Approximate values from a learned model for real and hypothetical materials (not simulated directly).

We ran ML-DFT (r2SCAN) on the (01-12) surface plane of Ba₂RuZn₃ (No. 166) and found that its vacuum work function is 2.31 eV.

We ran ML-r2SCAN+rVV10 on C₄H₄CdN₆S₄ (No. 15) and found that its hole effective mass mh* is 7.3 m₀.

When the (011) surface plane of TlCaCl₃ (No. 62) is calculated with ML-r2SCAN+rVV10, the γ_surf is 0.35 J m-2.

We ran ML-DFT (r2SCAN) on PaNi₂Si₂ (No. 129) and found that its bare plasma frequency ωpl is 3.51 eV.

We ran ML-r2SCAN+rVV10 on a-Si₂₇.₉Ca₈.₈Y₃.₂O₄₂.₁N₁₈.₁ (remark: a learned potential made the glass) and found that its formation energy per atom (E_form) is -2.55 eV per atom.

We ran ML-DFT (r2SCAN) on RbCdPO₄ (No. 11) and found that its CBM effective mass is 0.52 m₀.

We ran ML-DFT (r2SCAN) on Ba3Si6O9N4 (P3) and found that its average lattice thermal conductivity κL at 300 K without isotope scattering (Boltzmann transport equation, r2SCAN) is 3.5 W/(m·K).

We ran ML-DFT (r2SCAN) on the (001) surface plane of LaV₂Ir₂ (No. 139) and found that its vacuum work function is 2.62 eV.

When amorphous Ge41S26Te33 is calculated with ML-DFT (r2SCAN) (remark: a learned potential made the glass), the static dielectric constant is 19.0.

We ran ML-DFT (r2SCAN) on La8Ag2Si (C2/m) and found that its bare plasma frequency ωpl is 2.21 eV.

When C2H3N3S (P21/c) is calculated with ML-r2SCAN+rVV10, the hole effective mass mh* is 6.2 m₀.

When AuInAl (No. 216) is calculated with ML-DFT (r2SCAN), the Drude plasma frequency calculated with r2SCAN is 7.80 eV.

We ran ML-DFT (r2SCAN) on ScP2O2N3 (P21/c) and found that its E_form is -1.76 eV per atom.

We ran ML-DD-RSH-CAM on the point defect Zr_Y in GaYF₆ (No. 148) (remark: further charges may be stable) and found that its (0/−) charge transition level above the VBM is 9.34 eV.

We ran ML-r2SCAN+rVV10 with HSE06 band edges on CuPd(110) on ZnF₂(100) (rutile type) and found that its n-type Schottky barrier height is 1.66 eV.

We ran ML-r2SCAN+rVV10 on Fd-3m SrPd2(100) on Cmcm Sr3Sn2O7(100) (remark: this method failed a lab check) and found that its W_sep is 1.32 J m-2.

When Rb₂PdCl₂F₄ (No. 139) is calculated with ML-DFT (r2SCAN), the hole effective mass mh* is 3.10 m₀.

We ran ML-hybrid DFT (HSE06) on Y₄Nb₃Ga₅O₁₀ (No. 11) and found that its estimated band-gap energy is 0.00 eV.

When the crystalline Ti₃Cd/a-SiO₂ interface is calculated with ML-DFT (r2SCAN) (remark: a learned potential made the glass; this method failed a lab check), the metal gate effective work function is 3.75 eV.

When the (210) surface plane of Cr₂ZnGe (No. 198) is calculated with ML-DFT-PBEsol, the γ_surf is 1.78 J m-2.

We ran ML-HSE06+SOC on a Ga₀.₅In₀.₅As/In₀.₂₅Al₀.₇₅As₀.₇₅Sb₀.₂₅ heterostructure on In₀.₀₆₂₅Al₀.₉₃₇₅Sb(001) (remark: this method failed a lab check) and found that its valence-band edge of In₀.₅Ga₀.₅As above that of In₀.₂₅Al₀.₇₅As₀.₇₅Sb₀.₂₅ is 0.15 eV.

When OsGa15Si8Te8 (C2) is calculated with ML-r2SCAN+rVV10, from the Fermi surface, the mean plasma frequency is 1.51 eV.

We ran ML-r2SCAN+rVV10 with HSE06 band edges on the AuAl₂(111)/1L-MoSSe (S side down) junction (remark: this method failed a lab check) and found that its n-type Schottky barrier height is 0.38 eV.

When Pm-3m KMgH3(110) on Imma Zn2SnO4(001) [spinel (100)] is calculated with ML-r2SCAN+rVV10 (remark: this method failed a lab check), the W_sep is 1.50 J m-2.